Approximate values from a learned model for real and hypothetical materials (not first-principles results)

According to ML-r²SCAN+rVV10, amorphous Ga8Sb5Se87 (remark: a learned potential made the glass) has a formation energy relative to the pure elements of -0.06 eV/atom. According to ML-r2SCAN, amorphous Fe-Co-Hf-B (29 at.% Co, 18 at.% Hf and 17 at.% B, balance Fe) (remark: a learned potential made the glass) has a formation energy relative to the pure elements of -0.09 eV/atom.